{"formula": "K3Zn2PdF9(10-11) slab", "sg": "P-3m1", "case": "from the bulk band edges", "xc": "ML-r²SCAN", "ionization energy [eV]": 5.7}